Estimated by a model fitted to DFT

ML-r2SCAN+rVV10 predicts that the RuAl(110)/Mo$_2$N(001) interface (remark: this method has passed no lab check, and failed one on pairs that react) has a work of separation of 3.77 J/m².

ML-r2SCAN+rVV10 predicts that Pm-3n V3Si(100) on I4/mmm Ba4Sb2O(001) (remark: this method failed a lab check: work of separation) has a work of separation of 1.33 J/m².